About these data: all values are estimated by a machine-learned model of the named method and are neither calculated nor measured. Some random noise has been added.

Turning to substitutional Al at the interface of La5Si3 (relaxed from COD 1531377) on Si(001) (remark: an idealized interface), the estimated r2SCAN minimum segregation energy (interface minus semiconductor interior, at the most favourable site) amounts to -0.5 eV.
The estimated r2SCAN data give the interfacial segregation energy for the Pd2Ga (relaxed from COD 8102983)/Si(110) interface with Sc at an interstitial site (remark: an idealized interface) as -2.7 eV.
With the estimated r2SCAN functional, the dopant segregation energy (best interface site relative to the semiconductor interior, negative if the interface is preferred) for a single Au interstitial at the TiRh3 (relaxed from COD 1537861)/Si(001) interface (remark: an idealized interface) works out to about -2.8 eV.
For a substitutional P atom at the interface between ScNi2Ga (relaxed from COD 1523490) and Si(001) (remark: an idealized interface), the minimum segregation energy (interface minus semiconductor interior, at the most favourable site) expected from estimated r2SCAN is -0.7 eV.
Note that the estimated r2SCAN solute segregation energy (energy with the dopant at its preferred interface site less that with it in the semiconductor) for an interface between amorphous Zr0.9Y0.1O1.95 and Si(001) containing a single Cl interstitial (remark: an idealized interface; a learned potential made the glass) is -2.57 eV.
